Estimates for ideal, clean interfaces

Crystal & Method & Work per unit area to separate the interface into two free surfaces [J/m^2] \\
\hline
Pnma GdScO3(100) on Fm-3m Na2O(110) & ML-r2SCAN+rVV10 & 1.48 \\